Neural-network predictions

1. rhombohedral ordered Rb1.5Na0.5Te (space group R-3c, #167): ML-r2SCAN+rVV10 hole mass 5 m_e